# Predictions of a model fitted to DFT for materials that may not exist

formula; symmetry; case; functional; result
Fe5As8; C2; -; ML-r2SCAN; magnetic moment per atom 0.000 μ_B/atom
orthorhombic Ba₃ThMnB₂O₉; Cmm2; -; ML-r²SCAN shifted to the HSE06 gap; long-wavelength birefringence 0.0176
Ac2GeIrO8; P-1; -; ML-r2SCAN; atomisation energy per atom 5.72 eV/atom
monoclinic Sc₆As₂P₃O; C2/m; -; ML-r2SCAN; P-wave velocity VP 7.00 km s⁻¹
TiAl(101)/TiSi₂(001) (C49 structure) interface; -; -; ML-r²SCAN+rVV10; film–substrate separation 2.03 Å
TaMgAu; P21/c; -; ML-r2SCAN; ΔHf (incl. SOC) -0.22 eV/atom
cubic lead lutetium copper sulfide PbLuCuS₃; F-43c; -; ML-r2SCAN; universal elastic anisotropy (AU) 0.80
orthorhombic Ca₃LaO₃Cl₃; Pnma; at 300 K; ML-r2SCAN; upper cut-off frequency enclosing 50% of the integrated spectral thermal conductivity κ(ω) 62.3 cm⁻¹